Estimates, from a fitted model

Columns: ML-estimated forbidden gap [eV]; ML-estimated formation energy [eV/at.]; ML-estimated room-temperature thermal conductivity [W/(m K)]
Rb1.94Cs0.06SnCl6: 4.48, -1.76, 0.9
Tl4V2S11 (P-1, no. 2): 1.51, -0.49, 0.8
FeGdV2O8: 2.02, -2.60, 2.8
Na9CeTe6: 1.94, -1.16, 1.1
Ba3SrIrO6: 0.80, -2.52, 1.6
Cs1.3Rb0.7ReCl6: 2.15, -1.56, 0.66
Na1.98Li0.02CaV4O12: 2.91, -2.53, 2.0
Cs2Re3Te6: 0.30, -0.43, 0.9